Predictions of a model fitted to DFT (not calculations)

With ML-r2SCAN, we obtain for K3Ga2As3 in Cmcm, No. 63 an effective mass of electrons along the crystallographic c axis of 0.237 m₀.
Calculations on MgCa2Te4 in I41/amd, No. 141 with ML-r2SCAN yield an effective mass of electrons along the crystallographic c axis of 3.2 m₀.
With ML-r2SCAN, we obtain for NiSn2O5 in Cmcm, No. 63 an effective mass of electrons along the crystallographic c axis of 0.273 m₀.
With ML-r²SCAN+rVV10, we obtain for UGa2Si2Se12 in P21/m, No. 11 an effective mass of electrons along the crystallographic c axis of 7.5 m₀.
With ML-r²SCAN+rVV10, we obtain for S15H21Tl3 in R3, No. 146 an effective mass of electrons along the crystallographic c axis of 0.58 m₀.
Calculations on TbLuS3 in P1 with ML-r²SCAN+rVV10 yield an effective mass of electrons along the crystallographic c axis of 0.64 m₀.
Calculations on Tl3UF8 in I4/mmm, No. 139 with ML-r2SCAN yield an effective mass of electrons along the crystallographic c axis of 30 m₀.
With ML-r2SCAN, we obtain for CaZn9Co3CO15 in P3m1, No. 156 an effective mass of electrons along the crystallographic c axis of 2.23 m₀.
With ML-r2SCAN, we obtain for CsNa2F3 in I4/mmm an effective mass of electrons along the crystallographic c axis of 0.50 m₀.
Calculations on Ra2ThH8 in Immm with ML-r2SCAN yield an effective mass of electrons along the crystallographic c axis of 1.02 m₀.
With ML-r²SCAN+rVV10, we obtain for Ge3As2Se6 in R-3m, No. 166 an effective mass of electrons along the crystallographic c axis of 0.86 m₀.
Calculations on Co6OCl11 in Amm2 with ML-r²SCAN+U yield an effective mass of electrons along the crystallographic c axis of 21.6 m₀.
Calculations on Sr4Ti3O10 in Fmm2, No. 42 with ML-r2SCAN yield an effective mass of electrons along the crystallographic c axis of 1.77 m₀.
With ML-r2SCAN, we obtain for Rb2Li2ZrS6 in C2/m, No. 12 an effective mass of electrons along the crystallographic c axis of 2.45 m₀.
Calculations on La3WO6 in R-3, No. 148 with ML-r²SCAN+U yield an effective mass of electrons along the crystallographic c axis of 2.75 m₀.
Calculations on LiAl11Te6Se11 in P-42m, No. 111 with ML-r2SCAN yield an effective mass of electrons along the crystallographic c axis of 0.69 m₀.
Calculations on RaBrF in P4/nmm, No. 129 with ML-r²SCAN+rVV10 yield an effective mass of electrons along the crystallographic c axis of 0.61 m₀.
With ML-r2SCAN, we obtain for potassium carbide (K2C2) in Immm, No. 71 an effective mass of electrons along the crystallographic c axis of 1.44 m₀.
Calculations on Sr3MgUS6 in R-3c, No. 167 with ML-r²SCAN+rVV10 yield an effective mass of electrons along the crystallographic c axis of 5.4 m₀.
Calculations on Na5Mn2Tl5Te2Se4 in Pnma with ML-r2SCAN yield an effective mass of electrons along the crystallographic c axis of 0.80 m₀.
Calculations on Ba2Pb(OH)6 in R-3 with ML-r²SCAN+rVV10 yield an effective mass of electrons along the crystallographic c axis of 1.09 m₀.
With ML-r2SCAN, we obtain for Cs5SbO4F2 in Pmmm, No. 47 an effective mass of electrons along the crystallographic c axis of 0.51 m₀.
With ML-r2SCAN, we obtain for PbCaMg2F8 in I-4, No. 82 an effective mass of electrons along the crystallographic c axis of 2.68 m₀.
With ML-r2SCAN, we obtain for NaFeVO4 in P2/m an effective mass of electrons along the crystallographic c axis of 12.9 m₀.